Within ML-r2SCAN+rVV10, Tl3AsS5 in P-1 is found to have an effective mass of holes of 1.30 m₀. Within ML-DFT-HSE06, the Mg_In defect in In2GeSe in I-42d (remark: further charges may be stable) is found to have a (0/−1) thermodynamic transition level above the valence band edge of 0.16 eV.